Machine-learning estimates, not calculations

According to ML-estimated HSE06, P at a Ti site paired with P at a Ti site in anatase (TiO2) has an energy released by the reaction P_Ti(-1) + P_Ti(+1) → P_Ti–P_Ti(0) of 0.65 eV.